Surrogate-model predictions

Compound; System; Method; Pairing energy for Zr_C^{+} + Cr_i^{2+} → (Zr_C–Cr_i)^{3+} (> 0 is attractive) [eV]
4H-SiC; pair made of Zr substituting for C and a Cr interstitial (Zr_C–Cr_i); ML-HSE06; 0.42